Estimates, from a fitted model

For each compound: ML-estimated forbidden gap [eV]; ML-estimated volume per atom [Å^3]; ML-estimated enthalpy of formation [eV/atom]; ML-estimated Debye temperature Θ_D [K]
Fe2Er3Sm3S11 is 1.0 21 -1.93 287
LaAg3Se3 is 1.2 24 -0.90 186
EuNd0.25Ce0.75CuSe3 is 1.6 25 -1.77 220
MoS0.75Se1.25 is 1.7 19.2 -0.87 272
Cu0.65Ga0.615Ge0.3713P0.0037S2 is 2.3 19.7 -0.66 324
Sr4P6B4N8O13 is 6.2 12.0 -2.25 521
Y0.8Yb0.2SF is 2.3 17.3 -3.30 367
Pb2.86Ni0.14O4 is 2.0 17.2 -1.08 208
Ag5PI2S4 is 2.4 24 -0.26 142
Nd3Mg0.5SiS4.9O2.1 is 3.0 19.4 -2.48 326
Rb4B6Si3O17 is 7.3 12.5 -2.80 508
Ba1.76Mg0.24GdInTe5 is 1.3 35 -1.42 169
V2CaH4O4 (C2/c) is 2.6 9.2 -1.73 508
GeO4Sn2 is 2.6 16.2 -1.66 296
BaPdCl4O12 (P1) is 2.7 16.1 -0.55 207
HoTlSi2Se4S2 is 2.2 26 -1.02 185